# Machine-learning estimates for real and hypothetical materials (not first-principles results)

compound & space group & case & method & remark & result \\
\hline
trigonal In$_{2}$Mg$_{3}$Te$_{4}$ & #164 & temperature: 300 & ML-r2SCAN+rVV10 & - & average LTC at 300 K excluding isotope scattering, from r2SCAN Boltzmann transport calculations 0.83 W/(m·K) \\
SrCr14La & P4/mmm & - & ML-DFT (r2SCAN) & - & shear modulus μ 45.9 GPa \\
TiAl2 on Si(001) & - & - & ML-r2SCAN with HSE06 band edges & this method failed a lab check & Schottky barrier height for electrons 0.26 eV \\
glassy Ge$_{0.1}$Sb$_{0.1}$Te$_{0.66}$S$_{0.14}$ & - & - & ML-r2SCAN with HSE06's shift & a learned potential made the glass; this method failed a lab check & predicted band gap energy by the Tauc method 0.65 eV \\
monoclinic InY$_{2}$KSe$_{4}$ & #10 & - & ML-GW (G0W0 from r2SCAN) & - & predicted energy band gap 1.93 eV \\
Sb-doped W at 550 K & - & - & ML-DFT (r2SCAN) & - & free energy of solute segregation to grain boundaries -1.84 eV \\
K2La2Si3Te10 & Pm-3m & - & ML-r2SCAN and r2SCAN+rVV10 & - & high-frequency dielectric constant 7.50 \\
melt-quenched amorphous Co$_{0.65}$Nb$_{0.12}$P$_{0.23}$ & - & - & ML-DFT (r2SCAN) & a learned potential made the glass; the modulus is about 15% above a fully relaxed glass's & E-modulus 176 GPa \\